Surrogate-model predictions

| crystal | space group | case | functional | remark | result |
|---|---|---|---|---|---|
| sapphire (Al2O3) | - | Sn on Al's site next to Ti on Al's site | ML-predicted HSE06 | - | binding energy (attraction positive) for Sn_Al(-1) + Ti_Al(0) → Sn_Al–Ti_Al(-1) 0.5 eV |
| CoSi2 | Fm-3m | vacancy-mediated Zr diffusion, fluorite-type, on Si's site, paired with a vacancy of Si | ML-predicted r2SCAN | - | long-range migration barrier 2.11 eV |
| HfZrO4 | Pc | Sc-on-Hf substitution immediately neighbouring Zn occupying one Hf site, an ordered alloy | ML-predicted HSE06 | - | binding energy (positive if they attract) (Sc_Hf(0) + Zn_Hf(+1) → Sc_Hf–Zn_Hf(+1)) 0.82 eV |
| diamond cubic Si | Fd-3m | N substituting for Si next to a Co_i interstitial | surrogate HSE06 | - | binding energy of the neutral pair 1.74 eV |
| Si2N2O | Cmc21 | 1NN complex of the K-on-Si substitution with N substituting for O | surrogate HSE06 | shallow levels aren't counted | 0/-1 thermodynamic level (from VBM) 1.96 eV |
| zinc-blende GaAs | - | interstitially diffusing Mn in charge state 0 | ML-estimated HSE06 | - | migration barrier 0.59 eV |
| Si3N4 | - | diffusing As interstitials in charge state +3, β-phase | ML-r2SCAN | - | energy barrier for diffusion (excluding formation) 0.27 eV |
| anatase TiO2 | - | Pd(i) with charge 0 | ML-predicted r2SCAN | - | hopping barrier for long-range diffusion 0.84 eV |
| baddeleyite-type HfO2 | - | Mo at a site normally held by Hf immediately neighbouring substitutional Ba on the Hf site | ML-predicted HSE06 | - | binding energy in the neutral charge state 4.01 eV |
| wurtzite ZnO | P63mc | B replacing a Zn atom paired with a Zr atom occupying a Zn site | ML-estimated HSE06 | - | fixed-charge binding energy (q = +3) -0.61 eV |
| Ge-I | - | nearest-neighbour pair of an interstitial Li atom and N at a site normally held by Ge | estimated HSE06 | - | binding energy of the complex formed via N_Ge(-1) + Li_i(+1) → N_Ge–Li_i(0) 0.98 eV |
| 4H-SiC | P63mc | Ni occupying one C site in the first coordination shell of interstitial Cu | ML-estimated HSE06 | shallow levels aren't counted | (0/-1) level measured from the valence band maximum 2.13 eV |
| cubic BAs | F-43m | Sb_B substitutional defect directly beside Fe at a site normally held by B | ML-predicted HSE06 | shallow levels aren't counted | depth of the 0/-1 level below the CBM 0.09 eV |
| low quartz (SiO2) | - | complex of a Ga_Si substitution and a Sr atom occupying a Si site | ML-estimated HSE06 | shallow levels aren't counted | transition level for 0/-1 relative to the VBM 2.25 eV |
| rutile GeO2 | - | B_Ge-N_O pair | ML-predicted HSE06 | - | stabilization energy of the pair in B_Ge(0) + N_O(+4) → B_Ge–N_O(+4) 3.69 eV |
| ZnSe | F-43m | 0 state of Pd_int, zinc-blende | estimated r2SCAN | - | rate-limiting migration barrier 0.4 eV |
| bixbyite Sc2O3 | - | interstitial Cr beside Re on the Sc site | ML-estimated HSE06 | shallow levels aren't counted | position of the 0/-1 level above the VBM 4.9 eV |
| 2H-MoS2 | - | P atom occupying a S site beside a La_Mo substitution | surrogate HSE06 | - | binding energy of the -2 complex -0.59 eV |
| A-type La2O3 | - | complex of Sn on the La sublattice and Se substituting for O at nearest-neighbour separation | ML-estimated HSE06 | shallow levels aren't counted | transition level above valence band (+5/+3) 0.9 eV |
| ZnTe | F-43m | vacancy-mediated Mg diffusion, zinc-blende, on Zn's site, paired with a vacancy of Zn, charge -2 | estimated HSE06 | - | diffusion barrier 1.31 eV |
| W | Im-3m | C on W moving with a neighbouring V_W, bcc | surrogate r2SCAN | - | long-range migration barrier 1.77 eV |
| wurtzite GaN | P63mc | Cl_N-Ge_Ga complex | surrogate HSE06 | shallow levels aren't counted | (+3/+1) level measured from the valence band maximum 2.09 eV |
| hafnon, HfSiO4 | - | Ag interstitial with charge +2 | ML-predicted r2SCAN | - | migration barrier 0.29 eV |
| bulk 2H-WSe2 | - | F on the Se sublattice adjacent to the O-on-Se substitution | ML-estimated HSE06 | shallow levels aren't counted | +1/0 level below the conduction band minimum 0.63 eV |
| α-CaF2 | - | Be_Ca substitutional defect as a nearest neighbour of Si at a site normally held by Ca | ML-HSE06 | - | binding energy (positive if they attract) (Be_Ca(0) + Si_Ca(0) → Be_Ca–Si_Ca(0)) 1.22 eV |
| SiGe, ordered as zinc blende (the real alloy is random) | - | first-neighbour pair formed by the Nb_Ge substitutional defect and substitutional Cu on the Ge site | estimated HSE06 | shallow levels aren't counted | 0/-1 level relative to the VBM 0.43 eV |
| wurtzite AlN | - | As_N substitution paired with a S_N substitution | ML-HSE06 | - | binding energy for E_F pinned at mid-gap -0.03 eV |
| cubic In2O3 | - | nearest-neighbour configuration of one C atom in place of a host O atom and interstitial Cr | ML-HSE06 | - | reaction energy gain for C_O(+4) + Cr_i(+2) → C_O–Cr_i(+6) -1.76 eV |
| TiSi2 | Fddd | Mo_Si with a neighbouring V_Si, C54 | estimated r2SCAN | - | migration energy 1.6 eV |
| cubic diamond (C) | - | B_C-Cu_i pair | ML-HSE06 | - | binding energy of the pair in charge state 0 1.64 eV |
| rhombohedral LaAlO3 | - | Sb substituting for Al next to O on the Al sublattice | ML-HSE06 | - | reaction energy gain for O_Al(+1) + Sb_Al(+2) → O_Al–Sb_Al(+3) 0.02 eV |
| cubic BN | - | substitutional Si on the N site directly beside the Cu interstitial | estimated HSE06 | shallow levels aren't counted | +2/+1 level relative to the VBM 0.69 eV |